ML-r2SCAN meta-GGA gives MnSc$_2$Sr$_6$Si$_3$Ge$_8$ (space group C2/m, No. 12) a ρλ along the worst axis of 171 ×10⁻¹⁶ Ω m².
ML-r2SCAN meta-GGA gives perovskite LaPdO3 a T$_D$ of 328 K.